* In0.5625Ga0.4375As/In0.375Ga0.625As0.8125Sb0.1875, (110) orientation, at the in-plane lattice constant of MgSe: ML-HSE06 with spin–orbit coupling (remark: this method failed a lab check) valence band lineup (In0.5625Ga0.4375As measured from In0.375Ga0.625As0.8125Sb0.1875) -0.20 eV
* (001)-oriented Al1 N11 Na4 O1 Si7 surface [P1, No. 1], from the bulk band edges: ML-r²SCAN+U ionisation energy 5.16 eV
* tantalum(110) bonded to B-type pentoxide-type tantalum pentoxide (111): ML-r²SCAN+rVV10 with HSE06 band edges barrier height Φ_Bn 0.65 eV
* O6 Sn1 Ti2 [C2/m, No. 12]: ML-DFT (r2SCAN) static relative permittivity 31.4
* (211)-oriented Ce4 La2 O1 surface [I4/mmm, No. 139]: ML-RPBE nitrogen adsorption energy calculated with the RPBE functional -2.75 eV
* Ag2 Be1 Se4 Sn1 [I-4, No. 82], F-on-Se substitution, in the growth that favours it most: ML-r²SCAN+rVV10 with HSE06 band edges (remark: further charges may be stable) defect formation enthalpy with the Fermi energy at midgap 1.97 eV
* amorphous Ga47Sn44Zn9 oxide: ML-DFT (r2SCAN) (remark: a learned potential made the glass) static k value 13.4
* platinum silicide (101)/copper gallium telluride (103) Schottky contact: ML-r²SCAN+rVV10 with HSE06 band edges (remark: this method failed a lab check) barrier height Φ_Bn 0.85 eV
* (111)-oriented Ge1 N3 Nd2 O3 V1 surface [P2_1/c, No. 14]: ML-DFT (r2SCAN) (remark: 4f levels left out) ionisation energy 5.19 eV
* RhAs on Si(111), with segregated C: ML-DFT (r2SCAN) γ_int 0.42 J/m2
* LaGa2/silicon(111) metal-semiconductor junction: ML-r²SCAN with HSE06 band edges (remark: this method failed a lab check) barrier height Φ_Bn 0.35 eV
* Na0.5Ag0.5NbO3/CaSnO3 on Ca0.5Pb0.5Zr0.5Ge0.5O3(001): an ML model of a dielectric-dependent hybrid with spin–orbit coupling (remark: this method failed a lab check) valence band lineup (Na0.5Ag0.5NbO3 measured from CaSnO3) 1.44 eV
* Y3CuZn3Ge2 [P-62m]: ML-DFT (r2SCAN) bulk resistivity at room temperature 61 μΩ-cm
* amorphous Ge83Co17 oxynitride with 51% N: ML-r²SCAN+rVV10 (remark: a learned potential made the glass) Young's modulus (Y) 102 GPa
* amorphous Al0.5Ga0.5O0.91P0.39 on 4H-SiC: ML-r²SCAN with hybrid band edges (remark: a learned potential made the glass; this method failed a lab check) electron barrier height 0.10 eV
* K1 La1 O12 Rb4 Y2 [I-4m2, No. 119]: ML-DFT (r2SCAN) predicted electronic band gap 3.10 eV
* TiGeO4 [P21/c]: ML-r²SCAN+rVV10 modulus of rigidity 130 GPa
* rubidium sulfide (110) covered by lutetium monosulfide (100): ML-r²SCAN+rVV10 (remark: this method failed a lab check) W_sep 0.57 J/m2
* Ce(111) on SrHfO3(001) (orthorhombic perovskite structure): ML-r²SCAN+rVV10 (remark: this method failed a lab check) W_sep 1.67 J/m2
* Ca2Sn5Ge2Se11 [P-1]: ML-r²SCAN+rVV10 predicted electronic band gap 0.93 eV
* (001)-oriented C2H2Cs2N10 surface [P2_12_12_1, No. 19], from the bulk band edges: ML-hybrid DFT (HSE06) ionisation energy 6.17 eV
* C4H9Cl3Sn [P2_1/m, No. 11]: ML-r²SCAN+rVV10 average electron effective mass 1.31 m0
* Al3 Mn1 Si4 Tm2 [Pm, No. 6]: ML-r²SCAN, quasi-harmonic to first order mean linear thermal expansion coefficient at 300 K from r2SCAN 12.2 10⁻⁶/K
* a-SiO2-Ga2O3-ZnO-WO3 (27.9 mol% ZnO, 16.3 mol% Ga2O3 and 15.1 mol% WO3, balance SiO2): ML-r²SCAN+rVV10 (remark: a learned potential made the glass) material density 4.25 g/cc
* tin(100) bonded to zircon-type yttrium orthovanadate (100): ML-r²SCAN+rVV10 (remark: this method failed a lab check) W_sep 0.45 J/m2
* Fe1 Mn1 O6 Ti2 [P1, No. 1], at 300 K: ML-r²SCAN+U κ_L (isotopically pure) 7.2 W/m-K
* In1 Pt4 Tm1 [F-43m, No. 216]: ML-PBEsol with spin–orbit coupling bulk resistivity at room temperature 61 μΩ-cm
* Sr0.5Ca0.5Zr0.75Hf0.25O3/AgTa0.25Nb0.75O3, (001) orientation, at the in-plane lattice constant of LaAl0.75Sc0.25O3: an ML model of a dielectric-dependent hybrid with spin–orbit coupling (remark: this method failed a lab check) conduction band lineup (AgTa0.25Nb0.75O3 measured from Sr0.5Ca0.5Zr0.75Hf0.25O3) -2.49 eV
* (13-3)-oriented Mn1 O5 Sc1 Ti1 surface [Cc, No. 9], from the bulk band edges: ML-hybrid DFT (HSE06) ionisation energy 7.10 eV
* Al1 C4 Hf3 [Pm-3m, No. 221]: ML-DFT (r2SCAN) bulk resistivity at room temperature 19.6 μΩ-cm
* Ti4Mn2S [Fd-3m], Mn and Ti on each other's sites, charge: 0: ML-DFT (r2SCAN) energy cost of swapping two nearby atoms 0.81 eV
* C6H5AsSc2S2 [P-1, No. 2]: ML-r²SCAN+rVV10 average electron effective mass 3.0 m0